Predictions of a model fitted to DFT for possibly hypothetical materials (not calculations):

Ba3GeBi2Au8 [Cm], (33-1) surface by ML-r²SCAN -> surface energy γ 0.53 J/m^2
Ti5Mg4B8 [Immm] by ML-r2SCAN, quasi-harmonic to first order -> αV/3 at 300 K (r2SCAN) 9.0 10⁻⁶/K
elemental manganese (Mn) [P6_3/mmc], dilute solid solution of germanium by ML-r²SCAN -> solution energy referenced to the solute's elemental chemical potential -0.55 eV
monolayer WSe2 on Zn(0001) by ML-r2SCAN+rVV10 with HSE06 band edges (remark: this method failed a lab check) -> n-SBH 0.72 eV
V (110)–α-In2Se3 monolayer (tetrahedral In down) interface by ML-r2SCAN+rVV10 -> work of separation without relaxation 5.72 J/m^2
NiGaGe [F-43m] by ML-r2SCAN, quasi-harmonic to first order -> αV/3 at 300 K (r2SCAN) 13.7 10⁻⁶/K
amorphous Sn85Ni9P6 oxide by ML-r2SCAN+rVV10 (remark: a learned potential made the glass) -> energy of formation ΔEf -1.77 eV/atom
Y5Ni2In [Immm] by ML-r²SCAN -> plasma frequency ωp 2.39 eV